A neutral boron vacancy defect in cubic Ag3 B1 Er1 (Pm-3m) (B-rich) was studied in ML-r2SCAN, where its unrelaxed formation energy equals 0.508 eV.

A neutral B vacancy in Ba5(BO3)3F (Pnma) (B-rich) was studied in ML-r2SCAN, where its unrelaxed formation energy equals 10.7 eV.

A neutral Ni vacancy in AuNi3 (Pm-3m) (Ni-rich) was studied in ML-r2SCAN, where its unrelaxed formation energy equals 0.95 eV.

A neutral magnesium vacancy defect in monoclinic Co4 Cu3 Mg1 O12 (C2/m) (Mg-rich) was studied in ML-r2SCAN+U, where its unrelaxed formation energy equals 8.9 eV.

A neutral silver vacancy defect in monoclinic Ag2 Ge4 O9 (C2/m) (Ag-rich) was studied in ML-r2SCAN, where its unrelaxed formation energy equals 1.23 eV.

A neutral O vacancy in Pu3Ru12PbO32 (R-3m) (O-rich) was studied in ML-r2SCAN, where its unrelaxed formation energy equals 3.61 eV.

A neutral gallium vacancy defect in trigonal Ga1 Ni1 P8 (P-31c) (Ga-rich) was studied in ML-r2SCAN, where its unrelaxed formation energy equals 1.75 eV.

Within ML-r2SCAN+rVV10, a neutral scandium vacancy defect in monoclinic Ca1 S5 Sc2 Te4 Y3 (C2/m) (Sc-rich) is found to have a unrelaxed formation energy of 8.0 eV.

A neutral mercury vacancy defect in monoclinic Ac2 Ca2 Hg2 Ru1 (C2/m) (Hg-rich) was studied in ML-r2SCAN, where its unrelaxed formation energy equals 1.40 eV.

A neutral platinum vacancy defect in rhombohedral Mn1 Pt1 Si1 (R3m) (Pt-rich) was studied in ML-r2SCAN, where its unrelaxed formation energy equals 2.49 eV.

A neutral O vacancy in Sr4P6ON12 (I-43m) (O-rich) was studied in ML-r2SCAN, where its unrelaxed formation energy equals 5.5 eV.

A neutral lanthanum vacancy defect in monoclinic In1 La5 N6 (C2/m) (La-rich) was studied in ML-r2SCAN, where its unrelaxed formation energy equals 9.9 eV.